## Fe3Ta gate electrode on amorphous HfO2
ML-DFT-r2SCAN results
remark: a learned potential made the glass
unrelaxed work of separation: 2.9 J m⁻²

## crystalline RuW gate electrode on amorphous Al2O3, with 7 interfacial O atoms per nm²
ML-DFT-r2SCAN results
remark: a learned potential made the glass
unrelaxed work of separation: 1.7 J m⁻²

## ScTi gate electrode on amorphous SiO2
ML-DFT-r2SCAN results
remark: a learned potential made the glass
unrelaxed work of separation: 3.6 J m⁻²

## PtSc gate electrode on amorphous ZrO2
ML-DFT-r2SCAN results
remark: a learned potential made the glass
unrelaxed work of separation: 3.4 J m⁻²

## CdHf gate electrode on amorphous HfSiO4
ML-DFT-r2SCAN results
remark: a learned potential made the glass
unrelaxed work of separation: 0.9 J m⁻²

## crystalline Ni3TiC4 gate electrode on amorphous HfO2
ML-DFT-r2SCAN results
remark: a learned potential made the glass
unrelaxed work of separation: 1.8 J m⁻²

## Zn3Al gate electrode on amorphous Al2O3
ML-DFT-r2SCAN results
remark: a learned potential made the glass
unrelaxed work of separation: 1.1 J m⁻²

## largely disordered Sc3Bi gate electrode on amorphous ZrO2, with 7 interfacial O atoms per nm²
ML-DFT-r2SCAN results
remark: a learned potential made the glass
unrelaxed work of separation: 4.0 J m⁻²

## largely disordered Ni3Ir on amorphous Al2O3
ML-DFT-r2SCAN results
remark: a learned potential made the glass
unrelaxed work of separation: 1.7 J m⁻²

## largely disordered Sr3Ir on amorphous HfSiO4
ML-DFT-r2SCAN results
remark: a learned potential made the glass
unrelaxed work of separation: 2.7 J m⁻²

## Zr3Si gate electrode on amorphous HfO2, with 2 interfacial O atoms per nm²
ML-DFT-r2SCAN results
remark: a learned potential made the glass
unrelaxed work of separation: 3.6 J m⁻²

## W3Y gate electrode on amorphous HfO2
ML-DFT-r2SCAN results
remark: a learned potential made the glass
unrelaxed work of separation: 3.2 J m⁻²